- copper chromium oxide (Cu₂CrO₄) [I4₁/a, No. 88], Cu_{Cr} center: ML-r2SCAN with HSE06 band edges (remark: further charges may be stable) (0/+1) donor level above the valence band 0.7 eV
- In₀.₅Ga₀.₅As/ZnS₀.₁₈₇₅Te₀.₈₁₂₅ heterojunction on GaSb(110): ML-HSE06+SOC (remark: this method failed a lab check) valence band offset of In₀.₅Ga₀.₅As with respect to ZnS₀.₁₈₇₅Te₀.₈₁₂₅ 0.3 eV